{"compound": "KLiCrO4", "space_group": "Cc", "method": "ML-r2SCAN", "crystallographic density D_x [g/cc]": 2.47}
{"compound": "Ge20Cl26CoF8N4O10", "space_group": "P-1, #2", "method": "ML-r2SCAN+rVV10", "estimated change in the smallest direct energy gap per unit volumetric strain [eV]": 0.56}
{"compound": "Nd5SnTe5", "space_group": "C2/m, #12", "method": "ML-r2SCAN+rVV10", "crystallographic density D_x [g/cc]": 6.40}
{"compound": "BaPdCl6", "space_group": "P-31c, #163", "method": "ML-r2SCAN", "E_g (r2SCAN, no SOC) [eV]": 1.52}